Calculated results with some random noise added

1. monoclinic ZrO2, Ca-on-Zr substitution immediately neighbouring Mg occupying one Zr site: approximate HSE06 (remark: the host may rearrange around Ca_Zr–Mg_Zr(0); the host may rearrange around Ca_Zr(0)) binding energy associated with Ca_Zr(0) + Mg_Zr(0) → Ca_Zr–Mg_Zr(0) 0.56 eV
2. 4H-SiC, B_Si-O_C complex: approximate HSE06 binding energy (positive if they attract) (B_Si(-1) + O_C(+1) → B_Si–O_C(0)) 1.48 eV